Machine-learning estimates, not calculations

{"compound": "Pm-3m LiTl(110) on P6/mmm LaZn5(10-10)", "method": "ML-predicted r²SCAN+rVV10", "work of separation per unit area [J/m²]": 1.47}
{"compound": "tetragonal Zr5Te4 (110) on a cubic ZrMo2 (100) substrate", "method": "ML-predicted r²SCAN+rVV10", "work of separation per unit area [J/m²]": 2.17}
{"compound": "cubic K3OI (100) on a cubic CaF2 (110) substrate", "method": "ML-predicted r²SCAN+rVV10", "work of separation per unit area [J/m²]": 0.95}
{"compound": "rhombohedral BaTiO3 (11-20) on an orthorhombic InS (100) substrate", "method": "ML-predicted r²SCAN+rVV10", "work of separation per unit area [J/m²]": 0.68}